{"formula": "crystalline Pt3Zr on amorphous SiO2", "xc": "ML-r²SCAN", "remark": "a learned potential made the glass; this method failed a lab check", "effective work function (EWF) [eV]": 4.47}
{"formula": "crystalline YN–a-HfSiO4 interface, with 2 interfacial O atoms per nm²", "xc": "ML-r²SCAN", "remark": "a learned potential made the glass; this method failed a lab check", "effective work function (EWF) [eV]": 4.25}
{"formula": "crystalline NbW–a-Al2O3 interface, with 4.5 interfacial O atoms per nm²", "xc": "ML-r²SCAN", "remark": "a learned potential made the glass; this method failed a lab check", "effective work function (EWF) [eV]": 4.31}
{"formula": "crystalline Ni3Mo on amorphous HfSiO4 with 2 O/nm² between them", "xc": "ML-r²SCAN", "remark": "a learned potential made the glass; this method failed a lab check", "effective work function (EWF) [eV]": 4.88}
{"formula": "Ti3Lu–a-HfSiO4 interface, with 7 interfacial O atoms per nm²", "xc": "ML-r²SCAN", "remark": "a learned potential made the glass; this method failed a lab check", "effective work function (EWF) [eV]": 3.72}
{"formula": "Ir3Co–a-HfO2 interface", "xc": "ML-r²SCAN", "remark": "a learned potential made the glass; this method failed a lab check", "effective work function (EWF) [eV]": 4.71}
{"formula": "Hf3Sn on amorphous Al2O3", "xc": "ML-r²SCAN", "remark": "a learned potential made the glass; this method failed a lab check", "effective work function (EWF) [eV]": 3.79}
{"formula": "Re3Ba on amorphous HfO2", "xc": "ML-r²SCAN", "remark": "a learned potential made the glass; this method failed a lab check", "effective work function (EWF) [eV]": 3.31}
{"formula": "W3Ru–a-Al2O3 interface, with 7 interfacial O atoms per nm²", "xc": "ML-r²SCAN", "remark": "a learned potential made the glass; this method failed a lab check", "effective work function (EWF) [eV]": 4.99}
{"formula": "crystalline LaV on amorphous HfO2 with 2 O/nm² between them", "xc": "ML-r²SCAN", "remark": "a learned potential made the glass; this method failed a lab check", "effective work function (EWF) [eV]": 3.32}
{"formula": "crystalline MoNbC2–a-SiO2 interface", "xc": "ML-r²SCAN", "remark": "a learned potential made the glass; this method failed a lab check", "effective work function (EWF) [eV]": 4.16}
{"formula": "Ru3Hf on amorphous SiO2", "xc": "ML-r²SCAN", "remark": "a learned potential made the glass; this method failed a lab check", "effective work function (EWF) [eV]": 4.17}
{"formula": "La3Ti on amorphous SiO2", "xc": "ML-r²SCAN", "remark": "a learned potential made the glass; this method failed a lab check", "effective work function (EWF) [eV]": 3.13}
{"formula": "CdZr on amorphous SiO2", "xc": "ML-r²SCAN", "remark": "a learned potential made the glass; this method failed a lab check", "effective work function (EWF) [eV]": 3.72}
{"formula": "TaSi3–a-HfSiO4 interface", "xc": "ML-r²SCAN", "remark": "a learned potential made the glass; this method failed a lab check", "effective work function (EWF) [eV]": 4.33}
{"formula": "crystalline Zr3Ti–a-ZrO2 interface", "xc": "ML-r²SCAN", "remark": "a learned potential made the glass; this method failed a lab check", "effective work function (EWF) [eV]": 3.58}